# Estimates from a network trained on simulations for possibly hypothetical materials

According to ML-r2SCAN+D3, S$_{12}$Se$_{88}$ glass (remark: a learned potential made the glass) has a predicted band gap excluding tail states of 1.70 eV. According to ML-HSE, amorphous S51Si34Y15 oxide (remark: a learned potential made the glass) has a predicted bandgap with tail states of 5.87 eV. According to ML-r²SCAN, Mg$_{0.5}$Si$_{0.34}$Ta$_{0.11}$La$_{0.05}$O$_{1.53}$ glass (remark: a learned potential made the glass) has a predicted bandgap with tail states of 4.19 eV. At the ML-HSE level, As$_{4}$Sb$_{38}$Te$_{58}$ glass (remark: a learned potential made the glass) shows a predicted band gap excluding tail states of 1.20 eV. At the ML-r²SCAN level, Si$_{0.55}$Sr$_{0.36}$Y$_{0.09}$O$_{x}$N$_{y}$ glass (N/(N+O) = 0.36) (remark: a learned potential made the glass) shows a predicted bandgap with tail states of 3.14 eV. At the ML-HSE level, Si$_{0.51}$Sr$_{0.44}$Ta$_{0.05}$O$_{1.585}$ glass (remark: a learned potential made the glass) shows a predicted bandgap with tail states of 5.35 eV. According to ML-HSE, amorphous Si66Al34 oxynitride with 6% N (remark: a learned potential made the glass) has a predicted bandgap with tail states of 5.23 eV. According to ML-HSE, Si$_{0.53}$Ga$_{0.47}$O$_{x}$N$_{y}$ glass (N/(N+O) = 0.12) (remark: a learned potential made the glass) has a predicted bandgap with tail states of 4.22 eV. At the ML-HSE level, Si$_{0.53}$Sr$_{0.28}$Hf$_{0.19}$O$_{1.72}$ glass (remark: a learned potential made the glass) shows a predicted bandgap with tail states of 5.53 eV. At the ML-HSE level, Ga$_{13}$Ge$_{12}$Sb$_{27}$Se$_{48}$ glass (remark: a learned potential made the glass) shows a predicted band gap excluding tail states of 1.72 eV. According to ML-HSE, amorphous Si64Mg36 oxide (remark: a learned potential made the glass) has a predicted bandgap with tail states of 5.49 eV. According to ML-r²SCAN, amorphous Si40La30Y22Ta8 oxide (remark: a learned potential made the glass) has a predicted bandgap with tail states of 4.39 eV. At the ML-r²SCAN level, Al$_{0.62}$Ta$_{0.38}$O$_{x}$N$_{y}$ glass (N/(N+O) = 0.28) (remark: a learned potential made the glass) shows a predicted bandgap with tail states of 2.80 eV. According to ML-r²SCAN, Si$_{0.43}$La$_{0.34}$Y$_{0.15}$Ti$_{0.08}$O$_{1.755}$ glass (remark: a learned potential made the glass) has a predicted bandgap with tail states of 3.74 eV. According to ML-r²SCAN, Si$_{0.69}$Sr$_{0.26}$Sc$_{0.05}$O$_{x}$N$_{y}$ glass (N/(N+O) = 0.37) (remark: a learned potential made the glass) has a predicted bandgap with tail states of 3.28 eV. At the ML-HSE level, Ge$_{0.84}$Ta$_{0.16}$O$_{x}$N$_{y}$ glass (N/(N+O) = 0.28) (remark: a learned potential made the glass) shows a predicted bandgap with tail states of 3.39 eV.